Surrogate-model predictions

formula  theory  remark  work of separation [J/m²]
Cu3Al(100) on a TaO2(100) substrate  estimated r2SCAN+rVV10  -  1.21
Dy(10-10) on a CaTi2O4(021) substrate  estimated r2SCAN+rVV10  -  3.14
hexagonal NbN(10-10) on a Ti(0001) substrate  estimated r2SCAN+rVV10  -  4.9
P63/mmc Hf2S(0001) on Fm-3m ThN(111)  estimated r2SCAN+rVV10  -  3.56
NdZn(110) on a FeAs2(010) substrate  estimated r2SCAN+rVV10  this method failed a lab check: work of separation  2.08
Co(0001) bonded to ThO2(110)  estimated r2SCAN+rVV10  this method failed a lab check: a work of adhesion's change between two substrates  1.09
Fm-3m Co2FeAl(111) on P6/mmm YGa2(0001)  estimated r2SCAN+rVV10  -  4.12
VH2(110) on a Ni(111) substrate  estimated r2SCAN+rVV10  -  3.62
P4132 Nb3Al2C(100) on C2/c SrGeO3(10-1)  estimated r2SCAN+rVV10  this method failed a lab check: work of separation  1.78
R-3m Bi3Se4(0001) on Pm-3m TbHg(111)  estimated r2SCAN+rVV10  -  2.81
PtGe2(101) on a TaB2(10-12) substrate  estimated r2SCAN+rVV10  -  3.11
Cmc21 Ca3Ti2O7(100) on Pm-3m CsPbCl3(100)  estimated r2SCAN+rVV10  -  0.88
P6222 NbGe2(10-10) on P42/mnm MnF2(110)  estimated r2SCAN+rVV10  this method failed a lab check: work of separation  1.25
Ru(0001) on a Mo(110) substrate  estimated r2SCAN+rVV10  -  5.48
Ni3Si(100) on a CoPt(001) substrate  estimated r2SCAN+rVV10  -  4.5
orthorhombic SrZrO3(010) on a KMgH3(100) substrate  estimated r2SCAN+rVV10  -  0.9
Sr2Nb2O7(010) on a Th2N2Te(103) substrate  estimated r2SCAN+rVV10  -  0.89
CrB(010) on a LaCuOSe(102) substrate  estimated r2SCAN+rVV10  this method failed a lab check: work of separation  1.96
Sb(0001) bonded to corundum-structured Al2O3(11−20)  estimated r2SCAN+rVV10  this method failed a lab check: a work of adhesion's change between two substrates  0.33
Hf3Te2(001) on a Pm(0001) substrate  estimated r2SCAN+rVV10  -  1.44
MoP(10-11) on a NbP(001) substrate  estimated r2SCAN+rVV10  -  4.28
BeTe(111)A on a CaZn2P2(0001) substrate  estimated r2SCAN+rVV10  -  0.92
NaI(100) on an AgSbF6(100) substrate  estimated r2SCAN+rVV10  -  0.62
Fe(110) bonded to BeO(10−10)  estimated r2SCAN+rVV10  this method failed a lab check: a work of adhesion's change between two substrates  1.46
ZrW2(111) on a Ta2N(11-2-1) substrate  estimated r2SCAN+rVV10  -  5.33
RuAl(100) on a Nb2Se3(10-1) substrate  estimated r2SCAN+rVV10  -  2.53
SiO2(101) (P41212) on a CaBr2(110) substrate  estimated r2SCAN+rVV10  -  1.65
P63/mmc NiAs(10-10) on I-43d Th3P4(110)  estimated r2SCAN+rVV10  this method failed a lab check: work of separation  1.64
HfMo2(110) on a rhombohedral LaAlO3(10-14) substrate  estimated r2SCAN+rVV10  this method failed a lab check: work of separation  2.45
YSe(100) on a Ta2AlC(0001) substrate  estimated r2SCAN+rVV10  -  2.14
Sc2C(01-11) on a Ni5Ge3(100) substrate  estimated r2SCAN+rVV10  -  3.37
TaSb2(001) on a PtSi(011) substrate  estimated r2SCAN+rVV10  -  2.65